Output of a DFT surrogate for materials that may not exist (not simulated directly).

We ran ML-r2SCAN meta-GGA on BP₂In in I4̄2d, no. 122 and found that its elastic shear modulus is 67 GPa.